Estimates, from a fitted model

For each compound: ML-estimated rigidity modulus [GPa]; ML-estimated bulk modulus [GPa]; ML-estimated melting point T_m [kelvins]
Mg1.2Fe0.8Si0.44Sn0.55Bi0.01 50, 77, 1200
Gd0.73Yb0.1Er0.01Tb0.01Sc0.15VO4 47, 127, 1900
Ti3Si0.51Ge0.49C2 130, 172, 2400
Mg0.97Mn0.03O2H2 37, 41.1, 1000
Bi0.68Sb1.32Te3 19, 38.5, 860
MnWBr6 9, 14.5, 740
Mn2GeB2 100, 161, 1600
BaC6O10 11, 24.3, 620
RuSe0.197S1.773 120, 183, 1800
Cr2Sb0.08Bi0.92C 55, 118, 1500
Mg2Ge0.9Si0.1 46, 54, 1300
LaO3 44, 111, 1600
LaAlIr4 74, 211, 2100
OCr2 90, 190, 1900
MnH4 35, 46.4, 710
Sm2BaAl2O7 100, 157, 2000